Estimated by a model fitted to DFT

alpha-SnO in P4/nmm, #129, Ag_Sn–Si_Sn complex by surrogate hybrid DFT (HSE06) → association energy for Ag_Sn^{•} + Si_Sn^{×} → (Ag_Sn-Si_Sn)^{•} (isolated defects minus complex) 0.38 eV